Surrogate-model predictions

Calculations on a β′-TaRu(101)/cubic SiGe(110) stack with ML-estimated r²SCAN+rVV10 (remark: this method failed a lab check: work of separation) yield a separation work of 3.71 J/m^2.
With ML-estimated r²SCAN+rVV10, we obtain for a cerium(001) coating on Pd-ended PdCoO2(0001) (delafossite structure) (remark: this method has passed no lab check, and failed one on pairs that react) an ideal work of separation (W_sep) of 4.87 J/m^2.
With ML-estimated r²SCAN+rVV10, we obtain for a cubic vanadium dihydride (110)/rhombohedral RbDyS2(10-14) stack (remark: this method failed a lab check: work of separation) a separation work of 1.3 J/m^2.
With ML-estimated r²SCAN+rVV10, we obtain for a cubic YbHg(110)/L12 VIr3(100) stack a separation work of 3.44 J/m^2.
Calculations on a δ-Ni2Si(001)/tetragonal Zr3Te(101) stack with ML-estimated r²SCAN+rVV10 yield a separation work of 3.36 J/m^2.
With ML-estimated r²SCAN+rVV10, we obtain for Ga(010) on MoC(10−10) (tungsten carbide structure) (remark: this method has passed no lab check, and failed one on pairs that react) an ideal work of separation (W_sep) of 2.68 J/m^2.
With ML-estimated r²SCAN+rVV10, we obtain for Fm-3m Co2MnAl(110) on I4/mmm Bi2O2Se(112) (remark: this method failed a lab check: work of separation) a separation work of 1.51 J/m^2.
With ML-estimated r²SCAN+rVV10, we obtain for an orthorhombic nickel germanide (001)/rutile iridium oxide (101) stack a separation work of 2.06 J/m^2.
With ML-estimated r²SCAN+rVV10, we obtain for a rock-salt neodymium monosulfide (100)/hexagonal copper scandium oxide (11-22) stack (remark: this method failed a lab check: work of separation) a separation work of 1.74 J/m^2.
With ML-estimated r²SCAN+rVV10, we obtain for Cmce Ga(100) on Pm-3m HoMg(100) a separation work of 2.67 J/m^2.
With ML-estimated r²SCAN+rVV10, we obtain for a cubic iron(110)/half-Heusler ZrCoBi(110) stack (remark: this method failed a lab check: work of separation) a separation work of 3.15 J/m^2.
Calculations on C2/m TiO(20-1) on P-62m TaN(11-20) with ML-estimated r²SCAN+rVV10 yield a separation work of 4.07 J/m^2.